Machine-learning estimates, not calculations

We ran ML-predicted HSE06 on Hf on Ga's site next to Li on Ga's site in zinc-blende GaAs and found that its Fermi-level-dependent binding energy at mid-gap is 0.67 eV.
When a F_i interstitial beside Cd at a Zr site in monoclinic ZrO2 (P21/c) is calculated with ML-predicted HSE06, the binding energy of the complex formed via Cd_Zr(0) + F_i(+1) → Cd_Zr–F_i(+1) is 1.06 eV.
When substitutional C on the N sublattice next to a N_i interstitial in wurtzite AlN is calculated with ML-predicted HSE06 (remark: shallow levels aren't counted), the (+4/+3) level measured from the valence band maximum is 0.18 eV.
We ran ML-predicted DFT (r2SCAN) on interstitial vanadium diffusion in 3C-SiC (+1 charge state) and found that its migration barrier is 2.86 eV.
When a complex of La in place of one Zr atom and a Sc atom occupying a Zr site in Hf0.5Zr0.5O2 in hafnia's polar orthorhombic form, with Hf and Zr in alternate (001) planes is calculated with ML-predicted HSE06 (remark: shallow levels aren't counted), the transition level below conduction band (0/-2) is 4.3 eV.
We ran ML-estimated HSE06 on the K_i defect and an extra Cu atom between lattice sites on neighbouring sites in monoclinic HfO2 (P21/c) and found that its binding energy of the -2 complex is 0.31 eV.
We ran ML-estimated HSE06 on Y at an In site beside a Na atom occupying a Ga site in InGaZnO4 (P2/m) (an ordered alloy) and found that its neutral binding energy is 0.15 eV.
We ran ML-estimated HSE06 on a complex of an Al_Si substitution and Ge substituting for Si in sinoite (Si2N2O) and found that its pair binding energy at total charge +1 is 0.06 eV.
When C at a B site paired with Cl replacing a N atom in hexagonal BN is calculated with estimated HSE06, the charge-neutral pair binding energy is 1.85 eV.
When a complex of lutetium on the copper site and an oxygen vacancy in cuprite (Cu2O) is calculated with ML-estimated HSE06, the binding energy of the 0 complex is 0.33 eV.
We ran ML-predicted HSE06 on the interstitial Cu atom [0] in HfSiO4 (zircon-type) and found that its migration energy is 0.2 eV.
When the Hf_Zn substitutional defect with N occupying one Te site as its nearest neighbour in zinc-blende ZnTe is calculated with ML-estimated HSE06, the binding energy associated with Hf_Zn(0) + N_Te(-1) → Hf_Zn–N_Te(-1) is 0.57 eV.